Surrogate-model predictions

* SiC in F4̄3m, diffusion of carbon-site hafnium via carbon vacancies, 3C, 1+ charge state: ML-DFT (r2SCAN) migration barrier 6.07 eV
* wurtzite GaN in P6₃mc, C_N–Oᵢ pair: surrogate hybrid DFT (HSE06) binding energy (positive if they attract) (C_N(+1) + O_i(+1) + h⁺ → C_N–O_i(+3)) 2.72 eV
* monoclinic HfO₂ in P2₁/c, Ca_Hf–Feᵢ pair: surrogate hybrid DFT (HSE06) binding energy (positive if they attract) (Ca_Hf(0) + Fe_i(+3) → Ca_Hf–Fe_i(+3)) 0.9 eV
* ordered Hf₀.₅Zr₀.₅O₂ in Pc, Al_Zr–Ca_Zr pair, long-range-ordered alloy: ML-estimated hybrid DFT (HSE06) binding energy (positive if they attract) (Al_Zr(+1) + Ca_Zr(0) → Al_Zr–Ca_Zr(+1)) 1.39 eV
* monoclinic ZrO2 in P21/c, F on O's site next to interstitial N: estimated hybrid DFT (HSE06) binding energy (positive if they attract) (F_O(+1) + N_i(+1) → F_O–N_i(+2)) -0.05 eV
* α-Al2O3 in R-3c, interstitial Be next to interstitial O: ML-estimated hybrid DFT (HSE06) binding energy (positive if they attract) (Fermi level at mid-gap) 2.55 eV
* Ga₂O₃ in C2/m, diffusion of gallium-site manganese via gallium vacancies, β-phase, 2- charge state: estimated hybrid DFT (HSE06) migration barrier 2.3 eV
* diamond cubic Si, N_Si–Pd_Si pair: ML-predicted hybrid DFT (HSE06) (remark: shallow levels aren't counted) transition level below conduction band (0/-1) 0.52 eV